Surrogate-model predictions

formula  theory  remark  W_sep [J m-2]
hexagonal PtSn (101̄1)/chalcopyrite CuAlTe₂ (001) stack  surrogate r²SCAN+rVV10  this method failed a lab check: work of separation  1.1
B2 LiTl (100)/cubic HfN (100) stack  surrogate r²SCAN+rVV10  -  1.3
CuPd (110) bonded to Zr-terminated ZrB₂ (0001)  surrogate r²SCAN+rVV10  this method has passed no lab check, and failed one on pairs that react  4.6
P63/mmc Os(10-11) on I4/mcm CuAl2(211)  surrogate r²SCAN+rVV10  -  4.9
rhombohedral PdCoO₂ (011̄2)/rhombohedral Sb (0001) stack  surrogate r²SCAN+rVV10  -  0.8
tetragonal PdHg (111)/cubic MgSe₂ (110) stack  surrogate r²SCAN+rVV10  this method failed a lab check: work of separation  1.4
hexagonal Pt₂Si₃ (0001)/rhombohedral Bi₂Te₃ (0001) stack  surrogate r²SCAN+rVV10  this method failed a lab check: work of separation  1
CuAu (101) bonded to OsO₂ (101)  surrogate r²SCAN+rVV10  this method has passed no lab check, and failed one on pairs that react  1.6
cubic ZnSe₂ (110)/rhombohedral B₆As (101̄1) stack  surrogate r²SCAN+rVV10  -  2.2
Pnma HfSi(210) on P6/mmm LaCu2(0001)  surrogate r²SCAN+rVV10  -  2.7
C49 ZrSi₂ (010)/hexagonal CdSe (112̄0) stack  surrogate r²SCAN+rVV10  this method failed a lab check: work of separation  1.6
cubic C (110)/rhombohedral Al₂O₃ (011̄2) stack  surrogate r²SCAN+rVV10  -  1.2